Estimates for ideal, clean interfaces

When a WSi₂(001)/Nb₃B₄(001) junction is calculated with surrogate r2SCAN+rVV10, the work of separation is 5.01 J/m².